Estimates, from a fitted model

Columns: ML-estimated highest Γ-point phonon frequency [cm-1]; ML-estimated Young's modulus [GPa]; ML-estimated hardness H [GPa]
AlAs3O9 1048 87 7.2
ZrNF 678 218 11.7
V2K6O15 (vanadium potassium oxide) 894 38.5 1.95
Rb0.02K1.98TeH10N2O14 (P21/c) 2948 23.5 0.465
Cs2PtN2 (cesium platinum nitride) 1073 31.0 2.09
Ir6Br4O2 596 68 3.75
Hg0.69Cd0.31Se (mercury cadmium selenide) 190 41.5 0.53
DyFe3Al4S12 (R32) 466 91 3.82